According to ML-r2SCAN with HSE06 band edges, antisite tellurium on the tin sublattice (TeSn) in monoclinic calcium tin telluride (Ca4SnTe5) in P21/m (in the growth that favours it most) (remark: further charges may be stable) has a formation energy (EF = Eg/2) of 1.26 eV.
According to an ML model of a dielectric-dependent hybrid + spin-orbit coupling, the K0.5Na0.5SbO3/AgTa0.5Sb0.5O3 heterojunction, strained to PbSn0.5Ti0.5O3 (001) (remark: this method failed a lab check) has a ΔEc (AgTa0.5Sb0.5O3 relative to K0.5Na0.5SbO3) of 2.56 eV.
At the ML-DFT (r2SCAN) level, arsenic in copper at 900 K shows a free energy change per solute atom on segregation from the bulk to grain boundaries of -0.58 eV.
According to ML-r2SCAN+rVV10, tetragonal Ta4As4I in P-42m (remark: without LO-TO splitting) has a highest Γ-point phonon frequency of 273 cm-1.
According to ML-r2SCAN+U+rVV10, triclinic gadolinium copper rhenium oxide (Gd2Cu3Re2O14) in P-1 has an estimated band gap of 0.37 eV.
At the ML-r2SCAN+rVV10 level, WSi2(001) (molybdenum disilicide structure) covered by V(110) (remark: this method failed a lab check) shows a work of separation W_sep of 4.86 J/m².
At the ML-DFT (r2SCAN) level, the (111) surface plane of tetragonal scandium palladium silicide (ScPd7Si2) in I4/mmm shows a γ_surf of 1.64 J/m².
According to ML-r2SCAN with HSE06 band edges, TiGa3/AlGaAs2(001) (remark: this method failed a lab check) has an electron barrier height of 0.84 eV.